Formula  Theory  Remark  ρ [g/cm^3]
non-crystalline Co$_{38}$Fe$_{30}$Ni$_{25}$Zr$_{7}$  ML-r²SCAN  a learned potential made the glass  8.33
amorphous B63Al15Zr12N10 oxynitride with 30% N  ML-r2SCAN+rVV10  a learned potential made the glass  2.92
amorphous Ta58Al42 oxynitride with 22% N  ML-r2SCAN+rVV10  a learned potential made the glass  6.79
(Nb$_{2}$O$_{5}$)$_{0.538}$(SrO)$_{0.462}$ glass  ML-r2SCAN+rVV10  a learned potential made the glass  4.52